{"compound": "rhombohedral BaY2MnHAsO2F2", "space_group": "R3m, #160", "method": "ML-r2SCAN meta-GGA", "G [GPa]": 39.7}
{"compound": "monoclinic K5Ag2Te2AuBr14", "space_group": "P2/c, #13", "method": "ML-r²SCAN+rVV10", "G [GPa]": 6.8}
{"compound": "tetragonal LiRh2In4", "space_group": "P4/mmm, #123", "method": "ML-r2SCAN meta-GGA", "G [GPa]": 37.4}
{"compound": "triclinic Pb2Si15O32", "space_group": "P1, #1", "method": "ML-r2SCAN meta-GGA", "G [GPa]": 32.7}
{"compound": "Ca6Hf4Zn8CuAg", "space_group": "I-4m2", "method": "ML-r2SCAN meta-GGA", "G [GPa]": 30.0}
{"compound": "monoclinic Sr4As2P", "space_group": "C2, #5", "method": "ML-r²SCAN+rVV10", "G [GPa]": 22.8}
{"compound": "monoclinic C10H4O2Se2", "space_group": "P21/c, #14", "method": "ML-r²SCAN+rVV10", "G [GPa]": 6.3}
{"compound": "monoclinic AgMgSnCs3", "space_group": "P21/c, #14", "method": "ML-r2SCAN meta-GGA", "G [GPa]": 4.84}
{"compound": "orthorhombic MgCu2Ag", "space_group": "Pmmn, #59", "method": "ML-DFT (PBEsol)", "G [GPa]": 34.5}
{"compound": "monoclinic AgAl9As4Se8", "space_group": "C2, #5", "method": "ML-r2SCAN meta-GGA", "G [GPa]": 27.7}
{"compound": "trigonal NaLa2Zr6SbAs2", "space_group": "P3, #143", "method": "ML-r2SCAN meta-GGA", "G [GPa]": 41.2}
{"compound": "tetragonal Si4Ge3Pd6Au3", "space_group": "P-4m2, #115", "method": "ML-r2SCAN meta-GGA", "G [GPa]": 30.8}
{"compound": "Zr4Te3", "space_group": "R-3m", "method": "ML-r²SCAN+rVV10", "G [GPa]": 38.4}
{"compound": "orthorhombic Y4NiAu3", "space_group": "Pmm2, #25", "method": "ML-r2SCAN meta-GGA", "G [GPa]": 23.6}
{"compound": "orthorhombic PbNd4Te3", "space_group": "Cmmm, #65", "method": "ML-r2SCAN meta-GGA", "G [GPa]": 31.0}
{"compound": "monoclinic Y3Cu2Zr4", "space_group": "C2/m, #12", "method": "ML-r2SCAN meta-GGA", "G [GPa]": 30.4}
{"compound": "monoclinic Ag(NO3)2 (silver(II) nitrate)", "space_group": "P21/c, #14", "method": "ML-r²SCAN+rVV10", "G [GPa]": 10.5}
{"compound": "rhombohedral BaRh4O8", "space_group": "R-3m, #166", "method": "ML-r2SCAN meta-GGA", "G [GPa]": 36.0}
{"compound": "tetragonal Ba2IrZnN", "space_group": "P4/mmm, #123", "method": "ML-r2SCAN meta-GGA", "G [GPa]": 31.9}
{"compound": "BaCu3P3", "space_group": "Pm-3n", "method": "ML-r2SCAN meta-GGA", "G [GPa]": 21.6}
{"compound": "monoclinic C14H12CuN8S2", "space_group": "C2/c, #15", "method": "ML-r²SCAN+rVV10", "G [GPa]": 5.6}
{"compound": "hexagonal La3RuY", "space_group": "P63/mmc, #194", "method": "ML-DFT (PBEsol)", "G [GPa]": 16.9}
{"compound": "Zr6Ti8C11N", "space_group": "P1", "method": "ML-r2SCAN meta-GGA", "G [GPa]": 165}
{"compound": "triclinic MgMnSn2O6", "space_group": "P1, #1", "method": "ML-r²SCAN+U", "G [GPa]": 71}
{"compound": "CaY2Ag2O5", "space_group": "Pmmn", "method": "ML-r2SCAN meta-GGA", "G [GPa]": 29.8}
{"compound": "tetragonal Co2Mn", "space_group": "I-4, #82", "method": "ML-r2SCAN meta-GGA", "G [GPa]": 71}
{"compound": "SrCu2As2", "space_group": "R-3m", "method": "ML-r2SCAN meta-GGA", "G [GPa]": 26.0}
{"compound": "NiZnP2", "space_group": "P-3m1", "method": "ML-r²SCAN+rVV10", "G [GPa]": 38.7}
{"compound": "tetragonal Dy3Ti2Si8", "space_group": "I41/amd, #141", "method": "ML-r²SCAN+rVV10", "G [GPa]": 76}
{"compound": "orthorhombic Ir11Ga6B5", "space_group": "Pmm2, #25", "method": "ML-r2SCAN meta-GGA", "G [GPa]": 92}
{"compound": "rhombohedral Be2GeSiP4", "space_group": "R32, #155", "method": "ML-r²SCAN+rVV10", "G [GPa]": 65}
{"compound": "Y4As2GeS", "space_group": "P2/m", "method": "ML-r2SCAN meta-GGA", "G [GPa]": 54}